ML-HSE06 with spin–orbit coupling gives the interface of In0.75Al0.25As0.5625P0.4375 with In0.4375Ga0.5625As0.75Sb0.25, pseudomorphic on In0.0625Al0.9375As(001) (remark: this method failed a lab check) a conduction band offset of In0.4375Ga0.5625As0.75Sb0.25 with respect to In0.75Al0.25As0.5625P0.4375 of -0.22 eV.
ML-HSE06 with spin–orbit coupling gives the interface of Al0.125Ga0.875P0.625Sb0.375 with AlAsSb (Sb content 56.25%), pseudomorphic on GaAs(001) (remark: this method failed a lab check) a conduction band offset of AlAs0.4375Sb0.5625 with respect to Al0.125Ga0.875P0.625Sb0.375 of -0.32 eV.
ML-HSE06 with spin–orbit coupling gives the interface of AlAsP (P content 68.75%) with AlGaAs (Al content 43.75%), pseudomorphic on GaP(001) (remark: this method failed a lab check) a conduction band offset of Al0.4375Ga0.5625As with respect to AlAs0.3125P0.6875 of 0.41 eV.
ML-HSE06 with spin–orbit coupling gives the interface of InGaN (In content 12.5%) with AlN, pseudomorphic on GaN(0001) (remark: this method failed a lab check) a conduction band offset of AlN with respect to In0.125Ga0.875N of 1.70 eV.